Surrogate-model predictions (not simulated directly).

Task: estimate the ML-DFT-r2SCAN result for the GaN (0001̄)–ScGe interface.
Answer: interfacial energy σ 0.28 J/m^2

Task: estimate the ML-DFT-r2SCAN result for the Si (111)–FeCo₂Si interface.
Answer: interfacial energy σ 1.97 J/m^2

Q: What does ML-DFT-r2SCAN give for the 6H-SiC (0001)–MgAu interface?
A: The interfacial energy σ is 1.89 J/m^2.

Task: estimate the ML-DFT-r2SCAN result for the c-BN (001)–HfRh₃ interface.
Answer: interfacial energy σ 3.80 J/m^2

Task: estimate the ML-DFT-r2SCAN result for the ZnO (101̄0)–La₅Si₃ interface.
Answer: interfacial energy σ -3.50 J/m^2

Q: What does ML-DFT-r2SCAN give for the O-terminated diamond (110)–V₃Pd interface?
A: The interfacial energy σ is -3.51 J/m^2.

Q: What does ML-DFT-r2SCAN give for the Ge (110)–TiSb interface?
A: The interfacial energy σ is 0.65 J/m^2.

Q: What does ML-DFT-r2SCAN give for TiAl on Ga2AsP(001)?
A: The interfacial energy σ is 0.24 J/m^2.